Machine-learning estimates, not calculations

Formula  Space group  Case  Functional  Remark  Result
HfO2  Pca21  W on Hf's site next to W on Hf's site  surrogate HSE06 hybrid DFT  shallow levels aren't counted  transition level above valence band (-2/-4) 5.18 eV
HfZrO4  Pc  Ag on Hf's site next to Si on Hf's site, an ordered alloy  ML-HSE06 hybrid DFT  shallow levels aren't counted  transition level above valence band (-1/-2) 1.7 eV